Estimated by a model fitted to DFT

We ran ML-r²SCAN+rVV10 on Pm-3m HoRh(100) on P63/mmc Ti2AlN(0001) and found that its W_sep is 4.7 J/m2.
We ran ML-r²SCAN+rVV10 on a film of tetragonal MnAl (201) on cubic Li3Sb (110) (remark: this method failed a lab check: work of separation) and found that its W_sep is 1.4 J/m2.
We ran ML-r²SCAN+rVV10 on a film of cubic LaSn3 (110) on MAX-phase Zr2InN (10-10) and found that its W_sep is 1.7 J/m2.
When a film of tetragonal TaP (001) on β-In2S3 (001) is calculated with ML-r²SCAN+rVV10 (remark: this method failed a lab check: work of separation), the W_sep is 2.8 J/m2.